Machine-learning estimates, not calculations

- GaN (gallium nitride), Cu–La defect pair (Cu_Ga–La_Ga): surrogate DFT-HSE06 binding energy (positive if they attract) (Cu_Ga(0) + La_Ga(+1) → Cu_Ga–La_Ga(+1)) 0.67 eV
- monoclinic ordered Hf₀.₅Zr₀.₅O₂ (space group Pc), vacancy–vacancy defect pair (V_Hf–V_Hf), an ordered alloy: ML-predicted DFT-HSE06 binding energy (positive if they attract) (Fermi level at mid-gap) -1.38 eV
- CuAu-I ordered In₀.₅Ga₀.₅As (space group P4̄m2), Hf–H defect pair (Hf_Ga–Hᵢ), an ordered alloy: estimated DFT-HSE06 binding energy (positive if they attract) (Hf_Ga(+1) + H_i(+1) + 2 e⁻ → Hf_Ga–H_i(0)) 0.1 eV
- rutile (TiO₂), C–P defect pair (C_O–P_Ti): ML-estimated DFT-HSE06 binding energy (positive if they attract) (C_O(-2) + P_Ti(+1) → C_O–P_Ti(-1)) 0.93 eV
- 4H-SiC, K–F defect pair (K_Si–Fᵢ): ML-predicted DFT-HSE06 binding energy (positive if they attract) (K_Si(-1) + F_i(-1) → K_Si–F_i(-2)) 1.27 eV
- monoclinic ZrO2 (space group P21/c), Ti on Zr's site next to interstitial N: ML-predicted DFT-HSE06 binding energy (positive if they attract) (Fermi level at the host's own trapped hole's level) 0.98 eV
- bixbyite In₂O₃ (space group Ia3̄), Ag–Si defect pair (Ag_In–Si_In): ML-DFT-HSE06 binding energy (positive if they attract) (Ag_In(-2) + Si_In(+1) → Ag_In–Si_In(-1)) 1.08 eV
- rutile SnO₂ (space group P4₂/mnm), Be–vacancy defect pair (Be_Sn–V_O): estimated DFT-HSE06 binding energy (positive if they attract) (between neutral defects) 5.27 eV
- alpha-quartz SiO₂ (space group P3₂21), C–K defect pair (Cᵢ–Kᵢ): estimated DFT-HSE06 binding energy (positive if they attract) (C_i(0) + K_i(+1) → C_i–K_i(+1)) 0.68 eV
- Ge, Cr–Te defect pair (Cr_Ge–Te_Ge): estimated DFT-HSE06 binding energy (positive if they attract) (Cr_Ge(0) + Te_Ge(+2) → Cr_Ge–Te_Ge(+2)) 0.43 eV
- monoclinic Ga₂O₃, Ca–Y defect pair (Ca_Ga–Y_Ga): estimated DFT-HSE06 binding energy (positive if they attract) (Fermi level at mid-gap) 0.01 eV
- baddeleyite-type HfO₂, Fe in an interstitial position neighboring vanadium in an interstitial position: ML-DFT-HSE06 binding energy (positive if they attract) (Fermi level at the host's own trapped hole's level) -2.28 eV
- AlN (aluminum nitride), Al–Co defect pair (Al_N–Coᵢ): ML-predicted DFT-HSE06 binding energy (positive if they attract) (Al_N(+1) + Co_i(+1) → Al_N–Co_i(+2)) 0.93 eV
- BN (space group F-43m), F on N's site next to Zr on B's site: ML-estimated DFT-HSE06 binding energy (positive if they attract) (F_N(+1) + Zr_B(+1) → F_N–Zr_B(+2)) 0.71 eV
- zinc-blende GaAs (space group F-43m), Zn on Ga's site next to interstitial C: ML-DFT-HSE06 binding energy (positive if they attract) (between neutral defects) 0.92 eV
- MgO (space group Fm-3m), La on Mg's site next to interstitial Cl: ML-estimated DFT-HSE06 binding energy (positive if they attract) (La_Mg(+1) + Cl_i(-1) → La_Mg–Cl_i(0)) 0.84 eV
- molybdenite (MoS₂) (space group P6₃/mmc), Sc–vacancy defect pair (Sc_Mo–V_Mo): surrogate DFT-HSE06 binding energy (positive if they attract) (Sc_Mo(-1) + v_Mo(-1) → Sc_Mo–v_Mo(-2)) 0.76 eV
- orthorhombic Si₂N₂O (space group Cmc2₁), C–Mn defect pair (C_N–Mn_Si): ML-estimated DFT-HSE06 binding energy (positive if they attract) (Fermi level at the valence band's top) 0.21 eV
- alpha-quartz GeO₂, Br–Ni defect pair (Br_O–Niᵢ): estimated DFT-HSE06 binding energy (positive if they attract) (between neutral defects) 0.4 eV
- bixbyite Sc₂O₃, vacancy–Na defect pair (V_Sc–Naᵢ): ML-predicted DFT-HSE06 binding energy (positive if they attract) (v_Sc(-3) + Na_i(+1) → v_Sc–Na_i(-2)) 2.43 eV
- Si, Cu–Ni defect pair (Cuᵢ–Niᵢ): surrogate DFT-HSE06 binding energy (positive if they attract) (Cu_i(+1) + Ni_i(0) → Cu_i–Ni_i(+1)) 0.12 eV
- alpha-Al₂O₃, Ag–Be defect pair (Ag_Al–Be_Al): estimated DFT-HSE06 binding energy (positive if they attract) (between neutral defects) 0.84 eV
- GaP (gallium phosphide), Ca–Ni defect pair (Ca_Ga–Ni_Ga): estimated DFT-HSE06 binding energy (positive if they attract) (between neutral defects) 0.3 eV
- cubic ZnS, As–Cd defect pair (As_Zn–Cd_Zn): ML-DFT-HSE06 binding energy (positive if they attract) (between neutral defects) 0.21 eV